# Learned estimates of DFT results

Task: estimate the ML-r²SCAN result for amorphous Ge–Sb–Se–S (6 at.% Ge, 35 at.% Sb, 20 at.% Se and 39 at.% S) (remark: a learned potential made the glass).
Answer: static dielectric constant 19.3

Task: estimate the ML-r2SCANh result for BiMgO3 [P21/c].
Answer: static dielectric constant 23.1

Task: estimate the ML-r²SCAN result for an isolated Sn solute atom in γ-Ni.
Answer: heat of solution from its element 0.05 eV

Task: estimate the ML-r²SCAN result for InCu2O4 [I41/a].
Answer: shear modulus 69 GPa

Task: estimate the ML-r2SCAN+D3 result for amorphous Ga–As–Se–S (11 at.% Ga, 25 at.% As, 14 at.% Se and 50 at.% S) (remark: a learned potential made the glass).
Answer: estimated gap without tail states 1.74 eV

Q: What does ML-r²SCAN give for La2MgFe4Ge8 (0001) [P-31m]?
A: The work function is 3.87 eV.

Q: What does ML-r2SCAN+U give for MgFe2PdO6 [R3] (remark: without LO-TO splitting)?
A: The highest zone-center phonon is 644 cm-1.

Task: estimate the ML-r2SCAN+rVV10 result for TlBa3(CN2)(N3)F4 [Cmme].
Answer: formation energy -2.00 eV/atom

Task: estimate the ML model of a dielectric-dependent hybrid+SOC result for the K0.5Na0.5Ta0.5Sb0.5O3/BaxPb1−xTiO3 (x = 0.5) heterojunction on BaSnO3(001) (remark: this method failed a lab check).
Answer: electron barrier from the first layer into the second -0.89 eV

Q: What does ML-r²SCAN give for Y8P3NSe3 (01-12) [R-3m]?
A: The work function is 2.92 eV.

Task: estimate the ML-r2SCAN+U result for In2NiCl5 [Pbcn].
Answer: estimated band gap 1.24 eV

Q: What does ML-r2SCAN+rVV10 give for the (001) surface of In2SbAs [I-42d] (from the bulk band edges)?
A: The ionization potential is 4.69 eV.

Q: What does ML-r²SCAN give for a dilute Cu solute in Cr [Im-3m]?
A: The heat of solution from its element is 0.90 eV.

Task: estimate the ML-r²SCAN result for AlAg2Si2 (001) [I4/mmm].
Answer: surface energy 0.79 J/m2

Q: What does ML-r2SCAN+U give for RbMgCl3 [P63/mmc]?
A: The hole mass is 2.36 m_e.

Q: What does an ML model of the study of a defect (r2SCAN, against HSE06's band edges) give for interstitial H in MgAl2GeN4 [I-42m] (remark: further charges may be stable)?
A: The defect's formation energy in mid-gap, under the growth that favours it is 1.59 eV.

Task: estimate the ML-HSE06+SOC result for In0.5625Al0.25Ga0.1875As0.25P0.75/In0.625Al0.125Ga0.25As on GaSb(001) (remark: this method failed a lab check).
Answer: electron barrier from the first layer into the second -0.45 eV

Q: What does ML-r²SCAN give for Zr2Ta3Ge4 [P21/c]?
A: The shear modulus is 100 GPa.

Q: What does ML-r2SCAN with HSE06's shift give for amorphous Hf0.57La0.23Al0.2Ox (remark: a learned potential made the glass; this method failed a lab check)?
A: The estimated Tauc gap is 5.61 eV.

Q: What does ML-r²SCAN give for amorphous Fe–Co–B (54 at.% Fe, 25 at.% Co and 21 at.% B) (remark: a learned potential made the glass; the modulus is about 15% above a fully relaxed glass's)?
A: The Young's modulus is 180 GPa.

Task: estimate the ML-HSE06 result for the In_Ta defect in InTaO4 [Pbcn] (remark: further charges may be stable).
Answer: transition level above valence band (0/-1) 0.95 eV

Task: estimate the ML-r2SCAN+rVV10 result for a bilayer of CrPSe3 (remark: this method failed a lab check).
Answer: work of separation 0.287 J/m²

Task: estimate the ML-r²SCAN result for Mn5VFe3 (211) [I4/mmm].
Answer: surface energy 2.20 J/m2

Task: estimate the ML-HSE06 result for Sr5RaSe6 (10-1) [C2/m] (from the bulk band edges).
Answer: ionization potential 4.98 eV